Estimates from a network trained on simulations for materials that may not exist (not simulated directly)

ML-r2SCAN run on Ca2Sn6Ge3 in No. 189 finished: direction-averaged coefficient of linear thermal expansion (CLTE) at 300 K = 18.1 ppm/K
ML-r2SCAN run on HfN2 (hafnium dinitride) in No. 139 finished: direction-averaged coefficient of linear thermal expansion (CLTE) at 300 K = 7.2 ppm/K
ML-r2SCAN, quasi-harmonic to first order run on Ac6Rh6C9I3Cl5 in Cmmm finished: αV/3 at 300 K (r2SCAN) = 11.6 ppm/K
ML-r2SCAN, quasi-harmonic to first order run on Sr2BeSi in No. 160 finished: αV/3 at 300 K (r2SCAN) = 14.3 ppm/K
ML-r2SCAN run on β-V3S finished: direction-averaged coefficient of linear thermal expansion (CLTE) at 300 K = 8.5 ppm/K
ML-r2SCAN run on V2Fe2CoIr in No. 164 finished: direction-averaged coefficient of linear thermal expansion (CLTE) at 300 K = 8.7 ppm/K
ML-r2SCAN run on Fe9B4Pd8 in No. 71 finished: direction-averaged coefficient of linear thermal expansion (CLTE) at 300 K = 12.0 ppm/K
ML-r2SCAN, quasi-harmonic to first order run on TaNiAl in F-43m finished: αV/3 at 300 K (r2SCAN) = 6.3 ppm/K
ML-r2SCAN, quasi-harmonic to first order run on Li8Ag24Po5 in No. 147 finished: αV/3 at 300 K (r2SCAN) = 24.1 ppm/K
ML-r2SCAN, quasi-harmonic to first order run on Ba2SrZn6 in No. 139 finished: αV/3 at 300 K (r2SCAN) = 21.0 ppm/K
ML-r2SCAN+rVV10, quasi-harmonic to first order run on MgCdInSb6 in No. 10 finished: αV/3 at 300 K (r2SCAN) = 11.1 ppm/K
ML-r2SCAN, quasi-harmonic to first order run on VFe2Ni9 in No. 166 finished: αV/3 at 300 K (r2SCAN) = 10.5 ppm/K
ML-r2SCAN, quasi-harmonic to first order run on ZrRuN2 in No. 194 finished: αV/3 at 300 K (r2SCAN) = 6.7 ppm/K
ML-r2SCAN run on BaLaSbO5 in No. 62 finished: direction-averaged coefficient of linear thermal expansion (CLTE) at 300 K = 8.9 ppm/K
ML-r2SCAN, quasi-harmonic to first order run on YMgRu in No. 8 finished: αV/3 at 300 K (r2SCAN) = 10.5 ppm/K
ML-r2SCAN, quasi-harmonic to first order run on Nb2CrSi2 in No. 127 finished: αV/3 at 300 K (r2SCAN) = 7.4 ppm/K